Cs6Rb4U5As10O45 (Pmmn) by ML-r2SCAN meta-GGA => hole mass parallel to the c-axis 15.0 mₑ
CaPbTi2O6 (Amm2) by ML-r2SCAN meta-GGA => hole mass parallel to the c-axis 1.08 mₑ
Tl3HfF7 (Cm) by ML-r2SCAN meta-GGA => hole mass parallel to the c-axis 3.1 mₑ
ErBi2O4Br (P4/mmm) by ML-r2SCAN meta-GGA => hole mass parallel to the c-axis 0.93 mₑ
Mg5ZrN4F2 (C2/c) by ML-r2SCAN meta-GGA => hole mass parallel to the c-axis 1.86 mₑ
Na3Tb3CoNiRhO12 (C2/m) by ML-r2SCAN+U => hole mass parallel to the c-axis 5.8 mₑ
Rb2As3 (Fmmm) by ML-r2SCAN+rVV10 => hole mass parallel to the c-axis 1.33 mₑ
Li2CdGeO4 (Pc) by ML-r2SCAN meta-GGA => hole mass parallel to the c-axis 4.1 mₑ
CeHg2F8 (I-42m) by ML-r2SCAN meta-GGA => hole mass parallel to the c-axis 6.0 mₑ
Cs3Rb3P4Br12Cl6 (P-3m1) by ML-r2SCAN+rVV10 => hole mass parallel to the c-axis 1.00 mₑ
Li6TcS6 (R-3) by ML-r2SCAN meta-GGA => hole mass parallel to the c-axis 2.83 mₑ
K3Yb(GaO3)2 (Pnnm) by ML-r2SCAN meta-GGA => hole mass parallel to the c-axis 8.5 mₑ
KAsF6 (R-3) by ML-r2SCAN meta-GGA => hole mass parallel to the c-axis 20.4 mₑ
Sr2La2MgTe2O12 (R-3) by ML-r2SCAN meta-GGA => hole mass parallel to the c-axis 5.6 mₑ
Sr2GaSbO6 (R3) by ML-r2SCAN meta-GGA => hole mass parallel to the c-axis 2.37 mₑ
TeS2 (P-3m1) by ML-r2SCAN+rVV10 => hole mass parallel to the c-axis 0.68 mₑ